Predictions of a model fitted to DFT for possibly hypothetical materials:

- BaNb2O6 (P-31m, No. 162), interstitial O: ML-DD-RSH-CAM (remark: further charges may be stable) charge-state transition level (1+/0) referenced to the VBM 2.39 eV